crystal  space group  theory  result
NaTl2CrF6  Fm-3m  ML-r2SCAN+U  E(lowest non-FM order) − E(FM) 1 meV per magnetic atom
BiAsSe2S  R3m  ML-r2SCAN+rVV10 shifted to the HSE06 gap  photon energy hν at the 1 per micron onset of direct absorption 1.08 eV
Ba10Zn4InGaAs4  P-4  ML-r2SCAN  density 5.15 g cm⁻³
BaFe(CO3)2  P-1  ML-r2SCAN+U+rVV10  E(lowest non-FM order) − E(FM) -4 meV per magnetic atom
Ba2MgGa2  Immm  ML-r2SCAN  R at λ = 450 nm 46.9 %
SrMg9Au2  I4_1/amd  ML-r2SCAN  root-mean-square Fermi velocity 4.64 ×10⁵ m/s
P213 RuSi(100) on F-43m GaSb(100)  -  ML-r2SCAN+rVV10  interfacial dipole energy 0.22 eV
Sn3(BF4)F5  P21/c  ML-HSE06  reflectivity below the band gap 0.0589